# Output of a DFT surrogate (not simulated directly)

With an ML model of the study of adsorption in HSE06+D4 (starting from r²SCAN+rVV10's structures), we obtain for NiAu4S3(100) surface (C2/c, #15) an adsorption energy of S by HSE06+D4 of 0.20 eV.
Calculations on LaInGe2(001) surface (P4/mmm, #123) with ML-r²SCAN+rVV10 yield a surface energy of 0.94 J/m².